Approximate values from a learned model for real and hypothetical materials (not simulated directly):

* trigonal RhCu2Fe2Al5Ti2 (No. 164): ML-r²SCAN room-temperature resistivity 29.9 uOhm cm